Q: What does ML-r2SCAN with HSE06 band edges give for CoGa on GaN(0001) (remark: this method failed a lab check)?
A: The n-type barrier height is 0.97 eV.

Q: What does ML-r2SCAN with HSE06 band edges give for TiZn2 on Ge(001) (remark: this method failed a lab check)?
A: The n-type barrier height is 0.47 eV.

Q: What does ML-r2SCAN with HSE06 band edges give for a Rh2Si/diamond (001) Schottky junction (remark: this method failed a lab check)?
A: The n-type barrier height is 4.57 eV.

Q: What does ML-r2SCAN with HSE06 band edges give for VIr on F-terminated diamond(001) (remark: this method failed a lab check)?
A: The n-type barrier height is 1.06 eV.

Q: What does ML-r2SCAN with HSE06 band edges give for a CoGa3/diamond (110) Schottky junction (remark: this method failed a lab check)?
A: The n-type barrier height is 4.30 eV.

Task: estimate the ML-r2SCAN with HSE06 band edges result for a Ca2N/GaN (0001) Schottky junction (remark: this method failed a lab check).
Answer: n-type barrier height 0.66 eV

Q: What does ML-r2SCAN with HSE06 band edges give for a HfRu/Ga2AsP (001) Schottky junction (remark: this method failed a lab check)?
A: The n-type barrier height is 0.91 eV.

Task: estimate the ML-r2SCAN with HSE06 band edges result for a ScCo/InAlP2 (001) Schottky junction (remark: this method failed a lab check).
Answer: n-type barrier height 0.81 eV

Q: What does ML-r2SCAN with HSE06 band edges give for a V3Si/AlGaN2 (000-1) Schottky junction (remark: this method failed a lab check)?
A: The n-type barrier height is 1.69 eV.

Q: What does ML-r2SCAN with HSE06 band edges give for a Zr2Rh/In2AsP (110) Schottky junction (remark: this method failed a lab check)?
A: The n-type barrier height is -0.12 eV.

Q: What does ML-r2SCAN with HSE06 band edges give for a Ti2Pd/AlGaAs2 (110) Schottky junction (remark: this method failed a lab check)?
A: The n-type barrier height is 0.71 eV.

Q: What does ML-r2SCAN with HSE06 band edges give for RhTe2 on O-terminated diamond(111) (remark: this method failed a lab check)?
A: The n-type barrier height is 3.81 eV.